Estimates, from a fitted model

For each compound: ML-estimated lattice parameter c [Å]; ML-estimated incompressibility [gigapascals]; ML-estimated thermal conductivity [W/m·K]
BaBH₄BrO₄ [P4/n, no. 85], 5.45, 34.8, 1.35
Eu₂IH₃ [P3̄m1, no. 164], 6.85, 27.9, 2.67
Eu₂Mg₁₇ [P6₃/mmc, no. 194], 8.13, 33.3, 19.9
V₂CrB₂ [P4/mbm, no. 127], 3.463, 254, 43.6
Mg2Pd0.03Rh4.97AlB2 [P4/mbm], 3.403, 195, 48.4
Ag₉Ga₃O₂₉V₈ [P3̄c1, no. 165], 10.18, 87, 0.93
Pr₀.₅Lu₀.₅TiO₃ [P6₃cm, no. 185], 10.58, 154, 2.39
YCo10V2 [I4/mmm], 6.93, 165, 14.6
TbV₆S₆ [P6/mmm, no. 191], 5.54, 110, 2.84
GdZn₁₁ [I4₁/amd, no. 141], 8.30, 84, 29.0
PrNiPO [P4/nmm, no. 129], 8.74, 113, 4.98
AsBr₆Li [R3̄, no. 148], 17.51, 13.6, 0.87
FeHgSe₀.₄S₃.₆N₄O₄ [I4̄, no. 82], 8.99, 21.7, 1.67
N₆H₂SrO₄ [R3̄, no. 148], 12.60, 27.0, 1.50
Y3AlCuSe7 [P63], 5.91, 61, 0.94
Rb₂VAs₂O₈ [P4bm, no. 100], 6.94, 38.5, 1.59